Please note that all values here are machine-learned estimates of the indicated method's results, not actual calculations or measurements. Some random noise has been added.

At the surrogate HSE06 level, the binding energy (cost of moving the two defects far apart, all species neutral) for the nearest-neighbour pair of Al occupying one Ge site and an extra Ta atom between lattice sites in SiGe, ordered as zinc blende (the real alloy is random) is 1.59 eV.
In the case of substitutional C on the Si site at the interface of TiB2 (AlB2 type) on Si(111) (remark: an idealized interface), the bulk-to-interface transfer energy (dopant energy at the best interface site minus that in the semiconductor) from surrogate r2SCAN is -0.4 eV.
The surrogate HSE06 data give the neutral binding energy (referenced to the two isolated neutral defects, positive if pairing is favoured) for the nearest-neighbour pair of a single Zn interstitial and the Sb_La substitutional defect in rhombohedral LaAlO3 as about 3.0 eV.
Here the pair binding energy (energy of the isolated neutral defects minus that of the neutral pair) for a pair of adjacent defects in Ge comprising the Hf_Ge substitutional defect and substitutional Re on the Ge site is given by surrogate HSE06 as about 1.4 eV.
Q: What is the surrogate HSE06 neutral binding energy (referenced to the two isolated neutral defects, positive if pairing is favoured) for a pair of adjacent defects in SiGe (F-43m) comprising one Ta atom in an interstitial position and a single B atom replacing Ge? A: 1.0 eV.
The surrogate r2SCAN prediction for the relaxed work of separation of Au(001) on SnO2(100) (rutile structure) with a sheet density of 2.2e14 Cr atoms per cm² trapped beneath the film (remark: not checked against measurements) is 0.5 J/m2.
Surrogate r2SCAN+rVV10 puts the work of separation after relaxation for a film of Ba(110) on rock salt-type MgO(001) with 6.6 atoms of N per square nanometre at the interface (remark: this method failed a lab check: a work of adhesion's change between two substrates) at 0.4 J/m².
Going by surrogate HSE06, the neutral-pair binding energy for the first-neighbour pair formed by Y on the Mo sublattice and an adsorbed Mn atom in monolayer MoS2 should be 2.4 eV.
With the surrogate HSE06 functional, the pair binding energy (energy of the isolated neutral defects minus that of the neutral pair) for substitutional Te on the As site adjacent to O on the As sublattice in GaAs (F-43m) works out to 0.57 eV.
The surrogate r2SCAN functional places the energy of segregation (dopant at the optimal interface site minus dopant in the semiconductor) for the V/Si(110) interface with a single Mn interstitial (remark: an idealized interface) at -3.11 eV.
The surrogate HSE06 prediction for the interstitial trapping energy (energy before capture minus energy after, neutral charge states throughout) of the Be3V cluster in Si after capturing a single S interstitial is 6.2 eV.
As for a single S vacancy directly beside As occupying one S site in zinc-blende ZnS, the defect binding energy (pair and separate parts all uncharged, positive means bound) with surrogate HSE06 comes out at 3.4 eV.
The surrogate HSE06 binding energy of the added interstitial for the defect in Ge (Fd-3m) made by adding the Ni interstitial to the BeV cluster (remark: all defects neutral) is 3.2 eV.
Within the surrogate r2SCAN approximation, the best-site segregation energy for a single Zn atom replacing Si at the interface that SiGe(001) forms with ErSi (remark: an idealized interface) takes the value -1.4 eV.
The surrogate r2SCAN+rVV10 value of the relaxed separation work for the Sr(111)/TaN-ended ε-Fe2N-type Ta2N(-12-11) boundary decorated with O at a dose of 1.3e15 cm^-2 (remark: this method has passed no lab check, and failed one on pairs that react) is 1.99 J/m².
Property: impurity-modified work of separation; system: the Ag(001)-on-Pd2Si(11-21) (Fe2P structure) interface carrying 6.6 atoms/nm² of N (remark: this method has passed no lab check, and failed one on pairs that react); surrogate r2SCAN+rVV10 value: about 1.3 J/m².
This section concerns Rh(111) in contact with rutile-type OsO2(101) across an interface containing Cl at a coverage of 0.13 ML (remark: not checked against measurements), whose work of adhesion (energy per area to part the interface into relaxed surfaces, leaving the impurity where the energy is lower) in surrogate r2SCAN is 1.0 J/m2.
For the relaxed work of adhesion for Ir(111) in contact with rock salt-type SrO(110) across an interface containing 1/3 ML of B (remark: this method failed a lab check: a work of adhesion's change between two substrates), the surrogate r2SCAN+rVV10 value is 3.07 J/m².
